orthorhombic BeGeOF4 (Pbcm) | ML-r2SCAN meta-GGA | density 3.73 g/cm³
tetragonal KNaLa2Br8 (I-4m2) | ML-r2SCAN+rVV10 | estimated least direct gap 3.93 eV
monoclinic Zr5O2N5 (C2/m) | ML-r2SCAN meta-GGA | states at Fermi level 0.097 per eV per atom
orthorhombic C6H12Cl2GeTe2 (Cmc21) | ML-r2SCAN+rVV10 and r2SCAN | electron Frohlich coupling 2.65
rhombohedral Ba3(CO3)2(OH)2 (R3c) | ML-r2SCAN meta-GGA | estimated gap slope with log volume -3.74 eV
rhombohedral zinc phosphorus triselenide (R-3) | ML-r2SCAN+rVV10 | elastic constant (C11) 112 GPa
tetragonal Ta4ZnCdN8 (P-4m2) | ML-r2SCAN meta-GGA | Debye temperature of the mean phonon frequency 703 K
hexagonal Tl2AgAl3Si3O12 (P63), V_Si center | ML-DD-RSH-CAM (remark: further charges may be stable) | transition level below conduction band (0/-1) 3.56 eV
tetragonal Ba2La2Pt3 (I4/mmm) | ML-r2SCAN meta-GGA | reflectance (450 nm) 33.8 %
hexagonal Mg3In2O8 (P-6m2), 300 K | ML-r2SCAN+U | median speed (heat carriers) 3.21 km/s
Cmcm AgCuS(010) deposited on Cmce P(010) | ML-r2SCAN+rVV10 with HSE06 band edges | conduction offset (film less substrate) 0.08 eV
rhombohedral TcTaMn4 (R3m) | ML-r2SCAN meta-GGA | interband ε2 (3 eV) 22.3
rhombohedral Cs6Al6Cu2Ag (R-3m) | ML-r2SCAN meta-GGA | cohesive energy 2.45 eV/atom
ZnNiPtO4 (Imma) | ML-r2SCAN+U and HSE06 | strongest infrared line 526 cm-1
Ba3Pt2Zn3 (Cmcm) | ML-r2SCAN meta-GGA | plasmonic quality −ε1/ε2 at 633 nm 0.30
tetragonal cadmium diphosphide(1 0 0) surface (I4122), from the bulk band edges | ML-r2SCAN+rVV10 | electron affinity 4.04 eV